Calculated results with some random noise added

formula; symmetry; system; theory; remark; result
alpha-Al₂O₃; -; oxygen divacancy; approximate HSE06; -; pair binding energy (V_O[-] + V_O[0] ⇌ (V_O–V_O)[-], positive means attraction) 0.88 eV
4H-SiC; P63mc; N on C's site next to interstitial N; approximate HSE06; N_i can rearrange into a lower defect; pair binding energy (N_C[+] + Nᵢ[+] ⇌ (N_C–Nᵢ)[2+], positive means attraction) 0.28 eV